Properties predicted by machine learning for possibly hypothetical materials:

| formula | theory | result |
|---|---|---|
| Ag3Sn(100) grown on Pd2B(101) | ML-r2SCAN+rVV10 | contact potential difference Φ(Ag3Sn) − Φ(Pd2B) -0.61 eV |
| I41md TaAs(001) on P213 CoSi(110) | ML-r2SCAN+rVV10 | contact potential difference Φ(TaAs) − Φ(CoSi) -0.78 eV |
| Pm-3m TmAu(100) on Pm-3m YB6(111) | ML-r2SCAN+rVV10 | contact potential difference Φ(TmAu) − Φ(YB6) -0.70 eV |
| Hf2Ge(101) grown on Ir4Si5(100) | ML-r2SCAN+rVV10 | contact potential difference Φ(Hf2Ge) − Φ(Ir4Si5) -1.13 eV |
| Zr(0001) grown on Mo5Ge3(110) | ML-r2SCAN+rVV10 | contact potential difference Φ(Zr) − Φ(Mo5Ge3) -0.18 eV |
| ZrAl3(001) grown on Nb(100) | ML-r2SCAN+rVV10 | contact potential difference Φ(ZrAl3) − Φ(Nb) 0.56 eV |
| Li(111) grown on NdMg2(110) | ML-r2SCAN+rVV10 | contact potential difference Φ(Li) − Φ(NdMg2) -0.42 eV |
| Al(100) grown on Tm(10-10) | ML-r2SCAN+rVV10 | contact potential difference Φ(Al) − Φ(Tm) 0.81 eV |
| P63/mmc Cr2AlC(10-10) on Pm-3m TmIn3(100) | ML-r2SCAN+rVV10 | contact potential difference Φ(Cr2AlC) − Φ(TmIn3) 0.59 eV |
| Ni3Ge(110) grown on Ti(0001) | ML-r2SCAN+rVV10 | contact potential difference Φ(Ni3Ge) − Φ(Ti) -0.28 eV |
| Au(111) grown on Ba2Nb5O9(001) | ML-r2SCAN+rVV10 | contact potential difference Φ(Au) − Φ(Ba2Nb5O9) 2.65 eV |
| Sr(0001) grown on TaRu(101) | ML-r2SCAN+rVV10 | contact potential difference Φ(Sr) − Φ(TaRu) -1.91 eV |
| SrPd5(0001) grown on Ti3AlC(100) | ML-r2SCAN+rVV10 | contact potential difference Φ(SrPd5) − Φ(Ti3AlC) 0.91 eV |
| Hf3Te2(001) grown on Nb3B4(001) | ML-r2SCAN+rVV10 | contact potential difference Φ(Hf3Te2) − Φ(Nb3B4) 0.10 eV |
| Cr3Si(100) grown on MoN(10-11) | ML-r2SCAN+rVV10 | contact potential difference Φ(Cr3Si) − Φ(MoN) 0.25 eV |
| Tc(0001) grown on Ru(0001), fit 3 | ML-r2SCAN+rVV10 | contact potential difference Φ(Tc) − Φ(Ru) -0.34 eV |
| α-W(110) grown on ScAl3(111) | ML-r2SCAN+rVV10 | contact potential difference Φ(W) − Φ(ScAl3) 0.57 eV |
| Im-3m Ta(100) on Pm-3m SmRh(110), fit 3 | ML-r2SCAN+rVV10 | contact potential difference Φ(Ta) − Φ(SmRh) 0.48 eV |
| Ag(111) grown on NiSi(001), fit 3 | ML-r2SCAN+rVV10 | contact potential difference Φ(Ag) − Φ(NiSi) -0.05 eV |
| LaMg2(111) grown on Re(10-10) | ML-r2SCAN+rVV10 | contact potential difference Φ(LaMg2) − Φ(Re) -1.65 eV |
| IrO2(110) grown on Ti9Se2(010) | ML-r2SCAN+rVV10 | contact potential difference Φ(IrO2) − Φ(Ti9Se2) 2.02 eV |
| SrTl(100) grown on ZrNi3(0001) | ML-r2SCAN+rVV10 | contact potential difference Φ(SrTl) − Φ(ZrNi3) -0.79 eV |
| Fm-3m LaSe(100) on P63/mmc Mg(10-10) | ML-r2SCAN+rVV10 | contact potential difference Φ(LaSe) − Φ(Mg) -1.30 eV |
| Fm-3m VN(100) on I4/mmm Mn3Ga(001) | ML-r2SCAN+rVV10 | contact potential difference Φ(VN) − Φ(Mn3Ga) -0.45 eV |